Machine-learning estimates, not calculations

With estimated r2SCAN+rVV10, we obtain for indium monoselenide (0001) (R3m) with a titanium disilicide (001) (Cmcm) overlayer (remark: this method failed a lab check: work of separation) a work of separation per unit area of 0.42 J m⁻².
Calculations on V3S(110) (I-42m) with an indium monotelluride (100) (Fm-3m) overlayer with estimated r2SCAN+rVV10 yield a work of separation per unit area of 1.75 J m⁻².
Calculations on yttrium orthoferrite (110) (Pnma) with a lithium peroxide (0001) (P63/mmc) overlayer with estimated r2SCAN+rVV10 yield a work of separation per unit area of 1.62 J m⁻².
With estimated r2SCAN+rVV10, we obtain for Fe(110) on V-ended V3Si(111) (A15 structure) (remark: this method has passed no lab check, and failed one on pairs that react) an interface separation energy of 4.95 J m⁻².
With estimated r2SCAN+rVV10, we obtain for dysprosium dihydride (111) (Fm-3m) with a tungsten monoboride (001) (I41/amd) overlayer a work of separation per unit area of 2.78 J m⁻².
Calculations on ScAl3N4(010) (Cm) [wurtzite (11-20)] with a BaAg5(0001) (P6/mmm) overlayer with estimated r2SCAN+rVV10 (remark: this method failed a lab check: work of separation) yield a work of separation per unit area of 1.16 J m⁻².
With estimated r2SCAN+rVV10, we obtain for ditantalum boride (101) (I4/mcm) with a niobium phosphide (001) (I41md) overlayer a work of separation per unit area of 4.67 J m⁻².
With estimated r2SCAN+rVV10, we obtain for ErMg(111) (Pm-3m) with a pentavanadium trisilicide (101) (I4/mcm) overlayer a work of separation per unit area of 3.19 J m⁻².
Calculations on TmIn3(100) (Pm-3m) with a thorium mononitride (100) (Fm-3m) overlayer with estimated r2SCAN+rVV10 yield a work of separation per unit area of 1.84 J m⁻².
Calculations on tungsten monoboride (112) (I41/amd) with a dirhodium phosphide (100) (Fm-3m) overlayer with estimated r2SCAN+rVV10 yield a work of separation per unit area of 4.85 J m⁻².
Calculations on Pa-3 PdSb2(110) on Pa-3 RuTe2(110) with estimated r2SCAN+rVV10 (remark: this method failed a lab check: work of separation) yield a work of separation per unit area of 2.13 J m⁻².
Calculations on gold(111) in contact with tantalum(V) nitride (110) with estimated r2SCAN+rVV10 (remark: this method failed its lab check) yield an interface separation energy of 0.97 J m⁻².